Machine-learning estimates, not calculations

ML-estimated r2SCAN+rVV10 predicts that Cu(001) on Y2SiO5(−111) (X2 oxyorthosilicate structure) (remark: this method failed a lab check: a work of adhesion's change between two substrates) has an interfacial cleavage energy of 1.06 J/m².
ML-estimated r2SCAN+rVV10 predicts that orthorhombic NiGe(001) on trigonal ZrTe2(0001) has a work of separation (WoS) of 0.61 J/m².
ML-estimated r2SCAN+rVV10 gives vacancy-ordered double perovskite Cs2ZrCl6(110) on NaCl-type KI(110) a work of separation (WoS) of 0.27 J/m².
ML-estimated r2SCAN+rVV10 gives CrB-type TaB(010) on hexagonal C(0001) a work of separation (WoS) of 1.72 J/m².
ML-estimated r2SCAN+rVV10 gives face-centered cubic Al(111) on tetragonal Cr5B3(101) a work of separation (WoS) of 3.88 J/m².
ML-estimated r2SCAN+rVV10 predicts that R-3m Sb2Te3(0001) on Pnma K2SO4(001) has a work of separation (WoS) of 0.2 J/m².
ML-estimated r2SCAN+rVV10 predicts that orthorhombic OsP2(001) on cubic MgAl2O4(111) has a work of separation (WoS) of 2 J/m².
ML-estimated r2SCAN+rVV10 predicts that β-Co(100) on monoclinic Pt6Si5(001) has a work of separation (WoS) of 4.45 J/m².
ML-estimated r2SCAN+rVV10 predicts that Fm-3m VN(100) on I4/mmm HfH2(112) has a work of separation (WoS) of 2.38 J/m².
ML-estimated r2SCAN+rVV10 gives tetragonal CuGaS2(101) on rhombohedral RbHoSe2(10-14) a work of separation (WoS) of 0.59 J/m².
ML-estimated r2SCAN+rVV10 gives trigonal SrGeTeO6(0001) on orthorhombic TlAgTe(001) a work of separation (WoS) of 1.13 J/m².
ML-estimated r2SCAN+rVV10 gives trigonal Co2AlSi2(11-20) on cubic PbTe(100) (remark: this method failed a lab check: work of separation) a work of separation (WoS) of 1.11 J/m².
ML-estimated r2SCAN+rVV10 predicts that hexagonal C(0001) on cubic CdSe(111)A (remark: this method failed a lab check: work of separation) has a work of separation (WoS) of 0.21 J/m².
ML-estimated r2SCAN+rVV10 predicts that MgCu2-type HfMo2(110) on tetragonal Mo3B2(110) has a work of separation (WoS) of 5.84 J/m².
ML-estimated r2SCAN+rVV10 gives B35 CoSn(0001) on rhombohedral ZnTiO3(0001) (remark: this method failed a lab check: work of separation) a work of separation (WoS) of 1.24 J/m².
ML-estimated r2SCAN+rVV10 predicts that P4/mmm FePt(001) on R-3m Bi3Se4(0001) has a work of separation (WoS) of 2.57 J/m².
ML-estimated r2SCAN+rVV10 predicts that P-Ti3AlC(111) on hexagonal Cd(0001) has a work of separation (WoS) of 2.44 J/m².
ML-estimated r2SCAN+rVV10 gives Pnma PtSi(101) on Im-3m Li(110) a work of separation (WoS) of 2.65 J/m².
ML-estimated r2SCAN+rVV10 predicts that cubic AlP(111)B on orthorhombic Cd2GeAs4(100) has a work of separation (WoS) of 0.98 J/m².
ML-estimated r2SCAN+rVV10 gives hexagonal WSe2(0001) on rhombohedral Sr2NBr(10-14) a work of separation (WoS) of 0.48 J/m².
ML-estimated r2SCAN+rVV10 gives Pm-3m YbHg(110) on Pnnm Ti2Se(100) a work of separation (WoS) of 2.01 J/m².
ML-estimated r2SCAN+rVV10 predicts that Os(0001) on a Nb-terminated NbB2(0001) substrate (remark: this method has passed no lab check, and failed one on pairs that react) has an interfacial cleavage energy of 6.17 J/m².
ML-estimated r2SCAN+rVV10 gives P-6m2 WN(10-10) on Im-3m Cr(100) a work of separation (WoS) of 3.78 J/m².
ML-estimated r2SCAN+rVV10 gives tetragonal Tb2O2Te(101) on rhombohedral NaScO2(10-14) a work of separation (WoS) of 0.94 J/m².